Calculated results with some random noise added

When Li hopping between interstitial positions in α-quartz germania (singly positive) is calculated with approximate r2SCAN, the migration barrier along [0 0 1] is 0.38 eV.
We ran approximate r2SCAN on Fe migration by the interstitial mechanism in MgO (Fm-3m) (rock-salt, charge +2, unpaired electrons: 4) and found that its Em (3D) is 0.05 eV.
When Zn migration by the interstitial mechanism in SiGe (F-43m) (ordered zinc-blende, charge 0) is calculated with approximate r2SCAN, the Em (3D) is 1.2 eV.
We ran approximate HSE06 on V_{Hf}-mediated Sr_{Hf} diffusion in monoclinic hafnia (net charge -6) (remark: The guest and the vacancy have formal charges of one sign, so they may repel, and be kept together only by the definition) and found that its energy barrier for migration within the (1 0 0) plane is 3.18 eV.
When Ca hopping between interstitial positions in zincblende cadmium telluride (doubly positive) is calculated with approximate HSE06, the Em (3D) is 1.19 eV.
We ran approximate r2SCAN on Ta migration by the vacancy mechanism in ZrO2 (P21/c) (monoclinic, on Zr's site, paired with a vacancy of Zr, charge -3) and found that its migration barrier along [0 0 1] is 2.84 eV.